Machine-learning estimates for known or invented materials.

According to ML-r2SCAN+rVV10, Na6Sr3Sn4SI12Br6 [P-1] has an effective mass of electrons of 0.60 m_0.